A fitted model's guesses for possibly hypothetical materials.

ML-HSE06, on the structure from r2SCAN run on C9H11NO4S (P2_1) finished: electronic permittivity in HSE06 = 2.61
ML-DFT (r2SCAN) run on Ba6La2Ga4O15 (Cc) finished: electronic permittivity = 3.82
ML-hybrid DFT (HSE06) run on CdSeO4 (Cmcm) finished: electronic permittivity = 2.98
ML-DFT (r2SCAN) run on As4O4S3 (Amm2) finished: electronic permittivity by r2SCAN = 4.48
ML-DFT (r2SCAN) run on Li7SbS2 (Imm2) finished: electronic permittivity by r2SCAN = 5.34
ML-hybrid DFT (HSE06) run on Ba2AlCr2F11 (P3_2) finished: electronic permittivity = 2.27
ML-hybrid DFT (HSE06) run on NaAlSn2Sb4 (P-1) finished: electronic permittivity = 13.3
ML-r2SCAN and r2SCAN+rVV10 run on RbLuSe2 (R-3m) finished: electronic permittivity = 5.02
ML-hybrid DFT (HSE06) run on TlTeF5 (Pnma) finished: electronic permittivity = 2.64
ML-DFT (r2SCAN) run on YIn7Se20 (Cm) finished: electronic permittivity by r2SCAN = 8.2
ML-hybrid DFT (HSE06) run on Li6Te2S (I4/mmm) finished: electronic permittivity = 4.74
ML-hybrid DFT (HSE06) run on Sc(TiO3)F (Pnna) finished: electronic permittivity = 4.01